All results below come from a machine-learned surrogate that estimates what the named method would give; none is a calculation or measurement. Some random noise has been added.

Density functional theory with surrogate r2SCAN+rVV10 puts the relaxed separation energy per unit area for the interface between Au(001) and TaN-ended Ta2N(10-11) (ε-Fe2N structure) containing Al impurities at 9.9e14 cm⁻² (remark: this method has passed no lab check, and failed one on pairs that react) at about 2.5 J/m².
Property: relaxed interfacial work of separation; system: the interface between W(110) and andalusite-type Al2SiO5(001) containing F at an areal density of 9.8 nm^-2 (remark: not checked against measurements); surrogate r2SCAN value: 1.0 J/m².
The work of separation after relaxation that surrogate r2SCAN+rVV10 assigns to CuPd(110)/tugarinovite-type WO2(100) with C at an areal density of 4.5 nm^-2 between film and substrate (remark: this method has passed no lab check, and failed one on pairs that react) is 1.46 J/m².
Surrogate r2SCAN+rVV10 | the Zn(0001)/orthorhombic perovskite-type LaScO3(100) stack with a sheet density of 2.2e14 H atoms per cm² between the layers (remark: this method failed a lab check: a work of adhesion's change between two substrates) | relaxed adhesion energy (work per area to split the interface, minimized over which surface keeps the impurity) | about 0.9 J/m2
Surrogate r2SCAN | Fe(110) in contact with Al-ended γ-LiAlO2-type LiAlO2(101) across an interface containing Mn at 12.0 atoms per nm² (remark: not checked against measurements) | interfacial work of separation | 1.72 J/m2
With surrogate r2SCAN+rVV10, the relaxed adhesion energy (work per area to split the interface, minimized over which surface keeps the impurity) for the interface between Sb(0001) and SrF2(111) (fluorite structure) containing an amount of N equivalent to 0.50 ML (remark: this method failed a lab check: a work of adhesion's change between two substrates) is 0.2 J/m2.
For the work of adhesion (energy per area to part the interface into relaxed surfaces, leaving the impurity where the energy is lower) for Rh(001) on Ti2N(111) (anti-rutile structure) with 6.2 Ti atoms per square nanometre between them (remark: this method has passed no lab check, and failed one on pairs that react), the surrogate r2SCAN+rVV10 value is 3.30 J/m2.
Note on W(110) deposited over N impurities at 3.4e14 cm⁻² on RhSi(001) (FeSi structure) (remark: not checked against measurements): relaxed film-substrate work of separation with surrogate r2SCAN is 2.7 J/m2.
Within surrogate r2SCAN+rVV10, the relaxed work of adhesion for Ag(111) on CoSi2(111) (fluorite structure) with 3.5e14 atoms/cm² of N trapped beneath the film (remark: this method has passed no lab check, and failed one on pairs that react) comes to 1.71 J/m².
Density functional theory with surrogate r2SCAN+rVV10 puts the relaxed separation work for Sr(111) on Ta2C(01-11) (anti-CdI2 structure) with C impurities at 9.3e14 cm⁻² trapped beneath the film (remark: this method has passed no lab check, and failed one on pairs that react) at 2.5 J/m2.
Based on surrogate r2SCAN+rVV10, the relaxed separation energy per unit area for In(101) on Mo-ended SrMoO3(001) (cubic perovskite structure) with 11.5 C atoms per square nanometre between them (remark: this method has passed no lab check, and failed one on pairs that react) is estimated at 0.9 J/m2.
Method: surrogate r2SCAN+rVV10; property: relaxed work of adhesion; structure: a film of Mo(110) on LaScO3(010) (orthorhombic perovskite structure) with S at 10.7 atoms per nm² at the interface (remark: this method failed a lab check: a work of adhesion's change between two substrates); value: about 0.7 J/m2.
The surrogate r2SCAN prediction for the relaxed work of separation (impurity left on the energetically preferred surface) of the Pt(001)/RuO2(110) (rutile structure) boundary decorated with Al at a dose of 1.2e15 cm^-2 (remark: not checked against measurements) is 3.65 J/m2.
For reference, the surrogate r2SCAN relaxed work of adhesion for the In(101)/Mo-ended SrMoO3(001) (cubic perovskite structure) interface after the addition of 1.1e15 Cr atoms per square centimetre (remark: not checked against measurements) is about 2.37 J/m².
If surrogate r2SCAN+rVV10 is used for a layer of Sc(0001) on a substrate of TaN-ended ε-Fe2N-type Ta2N(11-21) with 0.45 ML of F sandwiched between them (remark: this method has passed no lab check, and failed one on pairs that react), the resulting relaxed work of separation (cost per unit area of detaching the film, with the impurity on the more favourable face) is 3.0 J/m².
For a film of Ru(0001) on HfO2(001) (baddeleyite structure) with N at 5.1 atoms per nm² at the interface (remark: not checked against measurements), the surrogate r2SCAN impurity-modified work of separation is about 1.06 J/m2.
Turning to NiAl(110) bonded to anti-rutile-type Ti2N(110) with 1.6 atoms/nm² of Cl in between (remark: this method has passed no lab check, and failed one on pairs that react), the surrogate r2SCAN+rVV10 relaxed film-substrate work of separation amounts to about 1.68 J/m².
As for Os(0001) on ZrO2-ended cubic perovskite-type BaZrO3(001) with 5.7 atoms of Cl per square nanometre between them (remark: not checked against measurements), the relaxed work of adhesion with surrogate r2SCAN comes out at 0.3 J/m².
